Estimated by a model fitted to DFT

[surrogate r²SCAN+rVV10] cubic Al(111)/tetragonal MgGeAs2(110) junction (remark: this method failed a lab check: work of separation): work of separation = 0.99 J/m2
[surrogate r²SCAN+rVV10] cubic PrMg2(111)/cubic Mo3Ge(111) junction: work of separation = 3.17 J/m2
[surrogate r²SCAN+rVV10] tetragonal MoSi2(110)/trigonal HfTe2(0001) junction: work of separation = 0.83 J/m2
[surrogate r²SCAN+rVV10] cubic YSb(100)/tetragonal V5Si3(110) junction: work of separation = 2.3 J/m2